Ca3AlSi3 (Imm2); ML-r2SCAN; reflectivity at the dip 31 %
Cu5Pt4Rh6 (P4/mmm, #123); ML-r2SCAN; reflectivity at the dip 67 %
Sc4PtAg3 (P4/mmm, #123); ML-r2SCAN; reflectivity at the dip 28 %
Ca3PSn3Ge2 (P-62m, #189); ML-r2SCAN; reflectivity at the dip 50 %
Hf2Co3Zn2 (C2/m, #12); ML-r2SCAN; reflectivity at the dip 49 %
Ca3Mg3Pd2Zn (P-62m, #189); ML-r2SCAN; reflectivity at the dip 55 %
Mg2Pd3In3 (P63/mcm); ML-r2SCAN; reflectivity at the dip 61 %
Sr2Mg6Al (P-3m1, #164); ML-r2SCAN; reflectivity at the dip 68 %